Values estimated by a neural network for possibly hypothetical materials (not calculations).

| crystal | space group | system | theory | remark | result |
|---|---|---|---|---|---|
| hexagonal NbN(101̄1)/TaON(100) interface, lattice match 2 | - | - | ML-r2SCAN+rVV10 | this method failed a lab check | interface separation energy 3.1 J m-2 |
| Bi₂Sr₂Te₅ | No. 62 | neutral Te vacancy, tellurium chemical potential at its upper limit | ML-HSE06+D3 | - | formation enthalpy 1.8 eV |
| RhTaO4 | I41md | - | ML-r2SCAN+U | - | E_f -2.3 eV atom⁻¹ |
| Pt(001) coating on Mg-terminated KMgF₃(001) (cubic perovskite type) | - | - | ML-r2SCAN+rVV10 with HSE06 band edges | - | barrier height ΦBn 5.6 eV |
| HgCu₂SiTe₄ | No. 121 | Ga at the Hg position | ML-r2SCAN+rVV10 with HSE06 band edges | further charges may be stable | acceptor ionization energy (0/-1) 0.9 eV |
| amorphous As32Si19Te49 | - | - | an ML model of a learned potential | - | mass density 4.7 g/cm³ |
| amorphous Al₂₁.₂Ti₁₁Ba₇.₁O₆₀.₈ | - | - | ML-r2SCAN+rVV10 | a learned potential made the glass | Young's modulus E 93 GPa |
| Fd-3m Ca2Ta2O7(110) on Fmmm Cs2P3(111) | - | - | ML-r2SCAN+rVV10 with HSE06 band edges | - | band offset VBM(Ca₂Ta₂O₇) − VBM(Cs₂P₃) -2.3 eV |
| CuCoBr₂O₈ | No. 11 | - | ML-HSE06 | - | clamped-ion dielectric permittivity ε(∞) 3.8 |
| Ta₂B/Ga₂AsP(001) | - | - | ML-r2SCAN | - | energy per unit interface area 1.2 J m-2 |
| ZrZnCs₂S₄(001) surface | No. 70 | - | ML-r2SCAN+rVV10 | - | valence band maximum below the vacuum level 5.0 eV |
| Ag₃Nb₁₀Ca₆Ge₁₁ | No. 10 | interstitial Nb (Nbᵢ) diffusion, path: the easiest | ML-r2SCAN on a learned potential's paths | - | activation barrier for hopping 0.9 eV |
| AgZn₃PdP₃O₁₂ | No. 15 | - | ML-r2SCAN+rVV10 | - | me* 10 m_0 |
| In0.8125Al0.1875As0.8125Sb0.1875/In0.1875Ga0.8125As on GaSb(001) | - | - | ML-HSE06 + SOC | this method failed a lab check | band offset VBM(In₀.₈₁₂₅Al₀.₁₈₇₅As₀.₈₁₂₅Sb₀.₁₈₇₅) − VBM(In₀.₁₈₇₅Ga₀.₈₁₂₅As) -0.2 eV |
| Ti2Mn3Bi2S4O6 | C2/c | - | ML-r2SCAN+rVV10 | - | predicted VBM–CBM gap 0.9 eV |
| Ca₂AsPO₇ | No. 12 | - | ML-r2SCAN0 | - | clamped-ion dielectric permittivity ε(∞) 2.6 |